Task: estimate the ML-r2SCAN result for Nb6NiAl2 (P-62m).
Answer: degree of spin polarisation at the Fermi energy 3 %